Q: What does ML-r2SCAN+rVV10 with HSE06 band edges give for a cubic lutetium nitride (100)/cubic CsHgF3 (100) heterostructure?
A: The VBO (film relative to the substrate) is 2.00 eV.

Q: What does ML-r2SCAN+rVV10 with HSE06 band edges give for an orthorhombic strontium hafnate (101)/trigonal calcium magnesium nitride (0001) heterostructure?
A: The VBO (film relative to the substrate) is -2.59 eV.

Q: What does ML-r2SCAN+rVV10 with HSE06 band edges give for a monoclinic Zn3Mo2O9 (101)/monoclinic ditellurium pentoxide (001) heterostructure?
A: The VBO (film relative to the substrate) is 0.73 eV.

Task: estimate the ML-r2SCAN+rVV10 with HSE06 band edges result for a cubic lead telluride (100)/cubic zinc sulfide (100) heterostructure.
Answer: VBO (film relative to the substrate) 0.99 eV

Task: estimate the ML-r2SCAN+rVV10 with HSE06 band edges result for a cubic cesium auride (110)/cubic aluminum phosphide (110) heterostructure.
Answer: VBO (film relative to the substrate) 0.49 eV

Task: estimate the ML-r2SCAN+rVV10 with HSE06 band edges result for a tetragonal CdZnTe2 (001) [zincblende (100)]/cubic aluminum phosphide (110) heterostructure.
Answer: VBO (film relative to the substrate) 0.93 eV

Q: What does ML-r2SCAN+rVV10 with HSE06 band edges give for Fm-3m SrCl2(111) on Im-3 CoSb3(110)?
A: The VBO (film relative to the substrate) is -3.88 eV.

Q: What does ML-r2SCAN+rVV10 with HSE06 band edges give for a tetragonal tristrontium silicate (101)/orthorhombic cesium lead bromide (010) heterostructure?
A: The VBO (film relative to the substrate) is -1.51 eV.